Machine-learning estimates for real and hypothetical materials.

We ran ML-r2SCAN with HSE06 band edges on TaAl3/GaN (000-1) (remark: this method failed a lab check) and found that its electron barrier is 0.16 eV.
When ZrGe/H-terminated diamond (100) is calculated with ML-r2SCAN with HSE06 band edges (remark: this method failed a lab check), the electron barrier is 4.58 eV.